# Estimates from a network trained on simulations for possibly hypothetical materials

When Ca₆InNi₆Pt₂ in P2₁ is calculated with ML-DFT-r2SCAN, the estimated band gap is 0.00 eV.

We ran ML-DFT-PBEsol on a neutral Al vacancy defect (VAl) in ZrAl₄Ag in F-43m (Al-rich) and found that its defect formation energy is 0.66 eV.

We ran ML-DFT-r2SCAN on Sc₄CrSb₃P₂ in P6₃/mmc and found that its bulk modulus is 81 GPa.

When Si and Ru on each other's sites in CaRuSi2 in Pnma (charge: 0) is calculated with ML-DFT-r2SCAN, the energy to exchange two nearby atoms is 2.28 eV.